Surrogate-model predictions

crystal & space group & system & theory & remark & result \\
\hline
α-Al2O3 & - & 1NN complex of the C_O substitutional defect with an extra F atom between lattice sites & surrogate HSE06 & - & binding energy associated with C_O(-1) + F_i(-1) → C_O–F_i(-2) -0.17 eV \\
Cu2O & - & interstitial Ga in the +1 charge state, cuprite & ML-r2SCAN & - & kinetic barrier to long-range diffusion 0.41 eV \\
hafnon, HfSiO4 & - & Na_Hf substitution paired with a H_i interstitial & surrogate HSE06 & - & stabilization energy of the pair in Na_Hf(+1) + H_i(+1) → Na_Hf–H_i(+2) 0.33 eV \\
zinc-blende AlAs & - & Te on the As sublattice and one Ba atom in place of a host Al atom side by side & surrogate HSE06 & - & complex binding energy, Ba_Al(-1) + Te_As(+1) → Ba_Al–Te_As(0) 0.57 eV \\
anatase (TiO2) & - & F in place of one O atom paired with Na in place of one Ti atom & ML-estimated HSE06 & - & defect-pair binding energy for F_O(+1) + Na_Ti(0) → F_O–Na_Ti(+1) 0.48 eV \\
SiGe & - & 0 state of Al_int, ordered zinc-blende & estimated r2SCAN & - & diffusion barrier 1.37 eV \\
Hf0.5Zr0.5O2 in hafnia's polar orthorhombic form, with Hf and Zr in alternate (001) planes & - & nearest-neighbour pair of the As-on-Hf substitution and an interstitial N atom & surrogate HSE06 & - & pair binding energy (As_Hf(+1) + N_i(+2) → As_Hf–N_i(+3)) 0.49 eV \\
4H-SiC & P63mc & Te on Si's site next to interstitial Si & ML-estimated HSE06 & - & binding energy (positive if they attract) (Te_Si(0) + Si_i(-1) → Te_Si–Si_i(-1)) 1.89 eV \\
rutile SnO2 & - & nearest-neighbor pair of manganese substituting for tin and carbon replacing an oxygen atom & ML-predicted HSE06 & - & fixed-charge binding energy (q = +1) 2.09 eV \\
monoclinic ZrO2 & - & P on Zr's site next to a vacancy of O & ML-estimated HSE06 & shallow levels aren't counted & transition level above valence band (-2/-3) 4.88 eV \\
In0.5Ga0.5As, with In and Ga in alternate (001) planes (the real alloy is mostly random) & - & F interstitial beside substitutional W on the In sublattice & surrogate HSE06 & - & binding energy (positive if they attract) (between neutral defects) 1.13 eV \\
alpha-quartz SiO2 & - & interstitial F next to interstitial Li & ML-estimated HSE06 & shallow levels aren't counted & transition level below conduction band (+1/0) 7.01 eV \\
rutile GeO2 & - & F_O-Na_Ge complex & ML-predicted HSE06 & - & complex binding energy for total charge 0 1.49 eV \\
wurtzite BeO & P63mc & vacancy on the Be sublattice as a nearest neighbour of N at a site normally held by O & ML-estimated HSE06 & - & binding energy of the complex formed via N_O(0) + v_Be(-2) → N_O–v_Be(-2) 0.46 eV \\
zinc-blende CdTe & - & O substituting Te and migrating via a Te vacancy in the +2 charge state & ML-predicted HSE06 & - & activation energy for migration 1.45 eV \\
silicon & - & nearest-neighbor pair of Hf on the Si site and Ga substituting for Si & estimated HSE06 & shallow levels aren't counted & 0/-1 thermodynamic level (from VBM) 0.41 eV \\